Estimates from a network trained on simulations for materials that may not exist

## dilithium sulfide (Li2S) (#63)
ML-DFT (r2SCAN) results
electronic permittivity: 3.70